Estimates, from a fitted model

Columns: ML-estimated bandgap [electron volts]; ML-estimated Debye temperature [kelvin]
Li$_2$MnO$_8$TeTi is 2.3 570
ordered Si$_{0.5}$Ge$_{0.5}$S$_2$ is 3.6 290
Al$_3$MnEuAsF$_{10}$ is 4.5 380
RbHgCl2.8F0.2 is 3.2 160
Cs$_3$Bi$_{1.01}$Sb$_{0.99}$Br$_9$ is 2.4 130
BiRbTe$_2$ is 0.58 160
FeIBr is 4.4 140
Fe$_4$Ni$_9$Cl$_{1.9}$Br$_{0.1}$O$_{18}$ is 2.0 460